# Output of a DFT surrogate for possibly hypothetical materials (not calculations)

ML-r2SCAN+U and HSE06 run on Au2 Fe1 In1 O6 (R3̄, rhombohedral) finished: static permittivity = 14